Formula; Space group; Theory; Predicted band gap [eV]
Ti3Zr3AlBi2; P-62m; ML-DFT-r2SCAN; 0.0